Surrogate-model predictions

Formula  Theory  Remark  Work per unit area to separate the interface into two free surfaces [J/m²]
P63mc Ru7B3(11-20) on Fm-3m Th(111)  estimated r2SCAN+rVV10  -  4.7
YSe (100)/CuInS2 (110)  estimated r2SCAN+rVV10  this method failed a lab check: work of separation  1.2
LaS (100)/YB2 (11-20)  estimated r2SCAN+rVV10  -  1.5
P4/nmm LaCuOS(102) on F-43m GaAs(100)  estimated r2SCAN+rVV10  -  1
Pm-3m MgPd(111) on P-6m2 GaSe(0001)  estimated r2SCAN+rVV10  this method failed a lab check: work of separation  0.9
NaYS2 (0001)/GaAs (111)B  estimated r2SCAN+rVV10  -  0.8
TaTe4 (100)/V2O5 (001)  estimated r2SCAN+rVV10  this method failed a lab check: work of separation  0.4
Pt (100)/NiSi (111)  estimated r2SCAN+rVV10  -  4.8
F-43m InAs(110) on Pca21 ZrO2(100)  estimated r2SCAN+rVV10  -  0.5
SrBi2Ta2O9 (100)/BaO (100)  estimated r2SCAN+rVV10  -  1.3
SrMg2As2 (10-11)/SrZnF4 (101)  estimated r2SCAN+rVV10  -  1.1
I4/mmm Ba2ZrO4(001) on P4/nmm LaSF(001)  estimated r2SCAN+rVV10  -  0.7